- alpha-Cr, isolated Ag solute atom: ML-r2SCAN heat of solution from its element 1.9 eV
- La8PdSn2 in C2/m: ML-r2SCAN bulk modulus 39 GPa
- ZrTa2N2 in R-3m: ML-PBEsol resistivity at 300 K 19 μΩ cm
- hexagonal Y in P6_3/mmc, isolated Sb solute atom: ML-r2SCAN heat of solution from its element -2.2 eV
- Cu3Au(111) on TiO2(001) (anatase structure): ML-r²SCAN+rVV10 (remark: this method failed a lab check) work of separation 0.9 J/m²
- cubic CeO2 in Fm-3m, fluorine-for-oxygen substitution: ML-DD-RSH-CAM (remark: further charges may be stable) transition level above valence band (+1/0) 3.3 eV
- Mo3Si on 4H-SiC(0001): ML-r²SCAN with HSE06 band edges (remark: this method failed a lab check) electron barrier 1.2 eV
- CuZrF6·4H2O in P21/c, neutral O vacancy, O-rich: ML-r²SCAN+rVV10 formation energy 3.5 eV
- VRh3(110) [Pm-3m] contact on Cu2SiSe3(010) [Cc]: ML-r²SCAN+rVV10 with HSE06 band edges (remark: this method failed a lab check) electron barrier 0.7 eV
- (100)-oriented tetragonal ScHf2Sb surface in I-4: ML-r2SCAN work function 3.4 eV
- TaP(103) [I4_1md]/Mg2Sn(111) [Fm-3m]: ML-r²SCAN+rVV10 (remark: this method failed a lab check) work of separation 1.2 J/m²
- melt-quenched amorphous Al0.72Si0.28OxNy (N/(N+O) = 0.27): ML-r²SCAN with HSE06's shift (remark: a learned potential made the glass; this method failed a lab check) predicted Tauc gap 5.1 eV